compound & symmetry & functional & result \\
\hline
PtPbS₂ & No. 53 & ML-DFT-r2SCAN & electron mass (along c) 0.37 m_e \\
WZnO₃F₂ & No. 12 & ML-DFT-r2SCAN & highest polar longitudinal frequency 1038 cm-1 \\